Output of a DFT surrogate

ML-r²SCAN run on ZrOsSi in #189 finished: αs (opaque sample) = 46.9 %
ML-r²SCAN run on Sc₅Sn₃ in #193 finished: αs (opaque sample) = 50.1 %
ML-r²SCAN run on Sc₃WGaAl₂Ge₂ in #47 finished: αs (opaque sample) = 48.1 %
ML-r²SCAN run on Ca3CuZn3 in C2/m finished: αs (opaque sample) = 27.5 %